| Compound | Space group | System | Functional | Remark | Result |
|---|---|---|---|---|---|
| ZrIn2CaO6 | R3 | neutral V(Ca) defect, Ca-rich conditions | ML-r²SCAN | - | defect formation enthalpy ΔHf 10.17 eV |
| Mg6Y5La | C2/m | - | ML-r2SCAN, from the Fermi surface | - | mean plasma energy ħω_p 2.53 eV |
| Ga16Sm2Ge2O31 | P1 | - | ML-r²SCAN | - | bulk modulus 168 GPa |
| U2P2Se6 | R-3 | As on Se's site | ML-r2SCAN+rVV10 with HSE06 band edges | further charges may be stable | ε(-/0) − Ev 0.70 eV |
| BL CuInP2Se6 | - | - | ML-r2SCAN+rVV10 | this method failed a lab check | W_sep 0.277 J/m^2 |
| Ga3O7P | R3m | - | ML-r²SCAN | - | static dielectric constant κ 9.1 |
| RhCo3N | Pm-3m | (100)-oriented surface | ML-RPBE | - | H adsorption energy (RPBE) -0.44 eV |
| TlFr2F5 | P4/mmm | (112)-oriented surface, from the bulk band edges | ML-r2SCAN+U | - | valence band maximum below the vacuum level 7.22 eV |
| O in Ni at 900 K | - | - | ML-r²SCAN | - | ΔG_seg at grain boundaries -1.26 eV |
| Al4Co2Te2RhS8 | Pba2 | (100) surface | ML-r2SCAN+rVV10 | - | surface energy γ 0.70 J/m^2 |
| cubic Dy2O3(110)/monoclinic Zn3Mo2O9(001) interface | - | - | ML-r2SCAN+rVV10 | this method failed a lab check | ideal work of separation 1.51 J/m^2 |
| Cd3Te2Se | Cc | Sb(Te) defect | ML-r2SCAN+rVV10 with HSE06 band edges | further charges may be stable | ε(-/0) − Ev 0.45 eV |
| MgAu6Bi5Te3O24 | Cm | - | ML-r2SCANh | - | static dielectric constant κ 25.0 |
| HfO2 | Fm-3m | (111)-oriented surface | ML-r2SCAN+rVV10 | - | valence band maximum below the vacuum level 7.15 eV |
| PtAlMn2Ca2Ba | C2/m | - | ML-r²SCAN | - | ħω_p 1.89 eV |
| RuZn2Sc3MgSr3 | I4/mmm | - | ML-r²SCAN | - | estimated band-gap energy 0.00 eV |
| CuGa5S8 | F-43m | (110) surface | ML-r²SCAN | - | surface energy γ 0.42 J/m^2 |
| MnH2CSiO6 | C2/m | - | ML-r2SCAN+U | - | hole effective mass 18.0 m_e |
| PtCr2Li4Se2O12 | P21 | - | ML-HSE06 | - | estimated band-gap energy 3.62 eV |
| Ga2Ag2TeSe3 | C2 | evaluated at temperature T = 300 K | ML-r2SCAN+rVV10 | - | kL (no isotope scattering) 0.64 W m-1 K-1 |
| glassy Zr0.14Ge0.37Te0.49 | - | - | ML-r2SCAN+rVV10 | a learned potential made the glass | formation energy E_f -0.16 eV atom⁻¹ |
| non-crystalline Ti0.82Au0.18 | - | - | ML-r²SCAN | a learned potential made the glass | formation energy E_f -0.12 eV atom⁻¹ |
| Co2GeS6 | P-31m | - | ML-r2SCAN+rVV10 | - | bulk modulus 64 GPa |
| LaTi6Hg2 | P3 | - | ML-r²SCAN | - | estimated band-gap energy 0.00 eV |
| glassy SiMgSrTiOxNy (Si:Mg:Sr:Ti = 60:21:11:8, O:N = 77:23) | - | - | ML-r²SCAN | a learned potential made the glass | estimated gap with tail states 2.56 eV |
| Pnnm CuSe2(010) on I4/mmm Ca4As2O(001) | - | - | ML-r2SCAN+rVV10 | this method failed a lab check | ideal work of separation 0.84 J/m^2 |
| glassy Si0.58Zn0.42O1.58 | - | - | ML-r2SCAN+rVV10 | a learned potential made the glass | dens. 3.28 g/cm3 |
| Zn2AgBa | Pmmn | - | ML-r²SCAN | - | bulk modulus 38.4 GPa |
| Mg5Sn2As6 | Pbam | Mg migration by the vacancy mechanism, charge: 2, path: the easiest | ML-HSE06 on a learned potential's paths | - | activation energy for migration 0.54 eV |
| Bi2OSe2 | Cmc21 | (100) surface, from the bulk band edges | ML-r²SCAN | - | valence band maximum below the vacuum level 5.12 eV |
| AuCa6O8 | I4/mmm | - | ML-HSE06 | - | estimated band-gap energy 1.33 eV |
| UZnK4O6 | C2/m | - | ML-r²SCAN | - | E_form -2.33 eV atom⁻¹ |